Estimates from a network trained on simulations (not calculations)

largely disordered Pt3Y/amorphous ZrO2 interface, with 4.5 O/nm² at the interface by ML-DFT-r2SCAN (remark: a learned potential made the glass) -> W_sep (unrelaxed) 3.79 J m⁻²